Estimates, from a fitted model

# ML-estimated band gap [eV]; ML-estimated volume per atom [Å³]; ML-estimated room-temperature thermal conductivity [W/mK]
Y₀.₁Sc₀.₉GaB₂O₆: 5.90, 9.42, 9.7
Ce1 Na1 O3: 3.23, 14.13, 3.75
Cs₃Bi₁.₈₂Sb₀.₁₈Br₉: 2.56, 38.5, 0.230
Sn₀.₀₅TePb₀.₉₅: 0.25, 33.1, 1.80
Li₂Mg₀.₀₅Zn₀.₉₅GeSe₄: 2.13, 23.2, 2.92
As2C0.3Pt0.7: 0.58, 17.72, 10.4
Ge₀.₀₈Ir₀.₉₂Se₁.₉₅: 0.85, 19.55, 4.20
C₆H₈N₁₀Zn₅: 4.48, 12.53, 2.20
Cs4 Pb1 Sb3 Se7: 1.18, 36.0, 0.353
K2 S8 Si3 Zn1: 4.13, 24.0, 1.27
TbH₉C₄F₀.₆N₁.₄O₈: 4.69, 10.02, 1.73
Ag1 Dy1 Sr1 Te3 [C2/m, #12]: 1.42, 30.5, 0.84
Ag2 Fe1 Ga1 S4: 1.83, 21.2, 1.20
Ba3NaTm6BrO15: 4.30, 14.87, 1.52
Rh₀.₀₂Ru₀.₉₈P₄: 0.45, 15.34, 15.5
Ca₂V₁.₉₈Ni₀.₀₂O₇: 2.49, 13.26, 2.85
Zn5.74GaZr0.26S8: 2.98, 20.2, 3.50
La0.02Nd1.98O3: 4.77, 15.90, 2.81
Na6 Pd1 Se8 Sn1: 1.53, 24.8, 0.67
P₀.₉₉Al₀.₀₀₈In₀.₀₁₂Ga₀.₀₂Te: 1.00, 27.3, 1.68
Mg₀.₀₅Ga₁.₉₅O₃ [C2/m, #12]: 4.94, 10.43, 12.3
Ge0.4Sn0.6As2: 0.76, 23.3, 3.64
Cu₂ZnGe₀.₂Si₀.₈Se₄: 1.93, 21.3, 1.87
HfSe₁.₇S₀.₃: 1.24, 24.5, 4.08